Output of a DFT surrogate for real and hypothetical materials.

Task: estimate the ML-r2SCAN with HSE06's shift result for a-Si0.94Al0.06O0.251N1.146 (remark: a learned potential made the glass; this method failed a lab check).
Answer: predicted Tauc gap 4.75 eV